Estimated by a model fitted to DFT

3C-SiC, nearest-neighbor pair of a H interstitial and a Mn atom occupying a Si site; ML-predicted HSE06 (remark: shallow levels aren't counted); ε(+2/+1) − E_V 0.28 eV
monoclinic HfO2 (P21/c), nearest-neighbor pair of a Re_Hf substitution and substitutional indium on the hafnium sublattice; ML-predicted HSE06; binding energy at E_F = the conduction band's bottom -0.43 eV